Machine-learning estimates, not calculations

Interstitial Ba atoms carrying total charge +2 in ZrO2 (monoclinic) was studied in estimated HSE06, where its migration barrier equals 2.02 eV.

Interstitial Ta atoms [+1] in zinc-blende BAs was studied in ML-predicted HSE06, where its rate-limiting migration barrier equals 2.76 eV.